# Approximate values from a learned model for materials that may not exist (not calculations)

Task: estimate the ML-DFT (r2SCAN) result for Lu2MgSnO6 (space group P1, No. 1).
Answer: optical permittivity ε_opt 3.80

Task: estimate the ML-hybrid DFT (HSE06) result for K4(IrO3)2·3H2O (space group C2/c, No. 15).
Answer: optical permittivity ε_opt 3.16

Task: estimate the ML-hybrid DFT (HSE06) result for CaZrSe3 (space group P21/c).
Answer: optical permittivity ε_opt 8.4

Q: What does ML-hybrid DFT (HSE06) give for Sr4NiWO8 (space group C2/m)?
A: The optical permittivity ε_opt is 3.93.

Q: What does ML-DFT (r2SCAN) give for Na2Ga2TeSe3O16 (space group Pmn21)?
A: The optical permittivity ε_opt is 3.08.

Task: estimate the ML-hybrid DFT (HSE06) result for Zr(CN2)2 (space group C2/m).
Answer: optical permittivity ε_opt 4.41

Task: estimate the ML-r2SCAN0 result for K3CaMg2In3O9 (space group C2/c, No. 15).
Answer: optical permittivity ε_opt 3.20

Task: estimate the ML-DFT (r2SCAN) result for Sr3Sc2O5Te (space group P4/mmm, No. 123).
Answer: electronic contribution to the dielectric constant from r2SCAN 4.65

Task: estimate the ML-DFT (r2SCAN) result for YTiO3Br (space group C2/m, No. 12).
Answer: optical permittivity ε_opt 4.41

Task: estimate the ML-DFT (r2SCAN) result for Tl3BeCdNb3O14 (space group C2/c, No. 15).
Answer: electronic contribution to the dielectric constant from r2SCAN 6.05

Q: What does ML-HSE06, on the structure from r2SCAN give for ZrSi2O6 (space group C2/c)?
A: The ε_∞ (HSE06) is 2.85.

Task: estimate the ML-hybrid DFT (HSE06) result for AlPS4 (space group I222, No. 23).
Answer: optical permittivity ε_opt 3.87

Q: What does ML-hybrid DFT (HSE06) give for CsNdCdTe3 (space group Cmcm)?
A: The optical permittivity ε_opt is 5.99.

Q: What does ML-DFT (r2SCAN) give for TlBO2 (space group R-3)?
A: The electronic contribution to the dielectric constant from r2SCAN is 3.78.

Q: What does ML-r2SCAN and r2SCAN+rVV10 give for Cd3SI3Br (space group P-1)?
A: The optical permittivity ε_opt is 4.78.

Q: What does ML-DFT (r2SCAN) give for RaSnO3 (space group Pm-3m, No. 221)?
A: The optical permittivity ε_opt is 4.57.